# A fitted model's guesses for known or invented materials (not first-principles results)

[ML-r2SCAN+U+rVV10] CuZnI2BrCl (space group P1): magnetic moment = 0.000 μB/atom
[ML-DFT (r2SCAN)] Ga2La5Si5 (space group C2/m): interband ε2 (0.5 eV) = 49
[ML-DFT (r2SCAN)] RhNb3As6S24 (space group R3): estimated gap slope with log volume = 0.50 eV
[ML-r2SCAN+rVV10] InTlS2 (space group C2/c): mean phonon frequency = 148 cm-1